Surrogate-model predictions

With ML-estimated HSE06, we obtain for an extra, interstitial C atom beside a missing O atom in θ-Al2O3 a binding energy (positive if they attract) (Fermi level at mid-gap) of 2.32 eV.
With ML-predicted HSE06, we obtain for the nearest-neighbour configuration of a single Zr atom replacing Sr and an extra Cl atom between lattice sites in tetragonal SrTiO3 a binding energy (positive if they attract) (Zr_Sr(+2) + Cl_i(+1) → Zr_Sr–Cl_i(+3)) of 0.23 eV.
Calculations on interstitial Ga paired with interstitial Mn in wurtzite GaN with surrogate HSE06 yield a binding energy in the neutral charge state of 1.23 eV.
With ML-HSE06, we obtain for a C atom occupying an O site next to a La atom occupying a Be site in wurtzite BeO (P63mc) an energy lowering upon pairing, C_O(-2) + La_Be(+1) → C_O–La_Be(-1) of 2.62 eV.
With ML-estimated HSE06, we obtain for a nearest-neighbor pair of interstitial Li and Y at a Hf site in monoclinic HfO2 a binding energy with the Fermi level at mid-gap of 0.32 eV.
Calculations on interstitial Fe next to interstitial H in silicon with ML-predicted HSE06 yield a binding energy for all-neutral constituents of 1.61 eV.
Calculations on the nearest-neighbour configuration of substitutional Ca on the Zn site and the Ni_i defect in wurtzite ZnO (P63mc) with estimated HSE06 yield a complex binding energy for total charge +2 of 0.1 eV.
Calculations on Al substituting for Si paired with a missing Si atom in α-quartz SiO2 with ML-HSE06 yield a binding energy of the complex formed via Al_Si(0) + v_Si(0) → Al_Si–v_Si(0) of 1.82 eV.
Calculations on Zr on the Ga sublattice and one Na atom in place of a host Ga atom on neighbouring sites in β-Ga2O3 with ML-estimated HSE06 yield a fixed-charge binding energy (q = +1) of 0.29 eV.
With ML-predicted HSE06, we obtain for a nearest-neighbor pair of Li substituting for Zn and Cd replacing a Zn atom in zinc-blende ZnS a binding energy (positive if they attract) (between neutral defects) of 0.63 eV.
Calculations on In on Zr's site next to N on O's site in monoclinic ZrO2 with ML-predicted HSE06 yield an energy released by the reaction In_Zr(-1) + N_O(+4) → In_Zr–N_O(+3) of 1.44 eV.
Calculations on a complex of iron in place of one boron atom and a cobalt atom at an interstitial site in h-BN (P63/mmc) with ML-estimated HSE06 yield a binding energy, neutral complex from neutral partners of 3.54 eV.
With ML-predicted HSE06, we obtain for As on Si's site next to interstitial Cl in 4H-SiC a binding energy for all-neutral constituents of 2.01 eV.
Calculations on the nearest-neighbour configuration of Sr occupying one Zr site and a single C atom replacing O in HfZrO4 (Pc) (an ordered alloy) with estimated HSE06 yield a binding energy (positive if they attract) (C_O(+4) + Sr_Zr(-2) → C_O–Sr_Zr(+2)) of 1.9 eV.
Calculations on one Li atom in place of a host Ga atom adjacent to a single Mn atom replacing In in CuAu-I ordered InGaAs2 (P-4m2) (an ordered alloy) with estimated HSE06 yield a binding energy of the -2 complex of 0 eV.
With surrogate HSE06, we obtain for the Bi-on-Ge substitution adjacent to the Ni_i defect in diamond-cubic Ge a binding energy associated with Bi_Ge(+1) + Ni_i(0) → Bi_Ge–Ni_i(+1) of -0.1 eV.